Estimates, from a fitted model

Columns: ML-estimated mean atomic volume [Å³]; ML-estimated bulk modulus [GPa]; ML-estimated thermal conductivity [W/(m K)]; ML-estimated formation enthalpy [eV/atom]
Ag2Nd3S6 is 22.9 68 1.2 -1.7
Cu2Mn2O13Sb3Tb is 11.63 167 3.2 -1.9
VH8C2F3O3 is 8.88 19.8 1.4 -1.2
Ca3Mo2O12Si3 is 11.44 150 5.0 -3.0
CaMoO10Si4 is 13.11 100 2.8 -3.0
La3PtTl is 30.1 54 3.8 -0.78
V2Zn2H12O13 is 9.34 39.4 1.3 -1.4
cubic HNSr2 (Fd-3m, cubic) is 19.71 49.2 2.6 -0.74
HPt2O3 is 10.20 192 13 -0.61
Ca4Ga4O11 is 12.85 126 4.4 -2.7
Gd2Se5Sn is 24.3 69 0.9 -1.5
Y5N3 is 18.62 111 23 -1.5
Ca0.49Sr0.51TiGeO5 is 12.57 106 2.1 -2.9
rubidium orthosilicate is 20.0 37.2 0.8 -2.3
monoclinic As2HMoNaO9 (P2_1/c, monoclinic) is 13.01 39.1 1.9 -1.6
Sr5AlAs2N11 is 14.79 89 2.5 -0.71
Ca7P6H4O24 is 11.84 70 2.3 -2.9
CdGa2O20Rb2V6 is 15.68 51 1.8 -2.3
CoH4Y8Zr4 is 21.9 64 4.7 -0.37
F5Na2Sm is 13.75 53 2.1 -3.7
Fe2NdO6Sm is 11.85 171 3.9 -2.8
triclinic H9Hf3P (P-1, triclinic) is 8.62 97 12 -0.51
CoF30P3Y12 is 13.87 94 2.1 -4.0
La5Ca6O4S7 is 20.7 81 17 -2.8
magnesium hexafluorostannate is 13.50 17.0 6.3 -3.2
FeH7SeO8 is 9.64 35.1 1.8 -1.1
Re8H7CuO2S is 10.48 167 13 -0.30
PrSi4Ir4 is 15.92 198 12 -0.9
FeH7C2AsO8 is 9.57 32.5 1.4 -1.1
Bi5Ce3Zr is 29.3 62 3.3 -0.9
YbFe12 is 13.03 132 18 -0.01
IrC4Br2O4 is 19.79 9.8 2.6 -0.65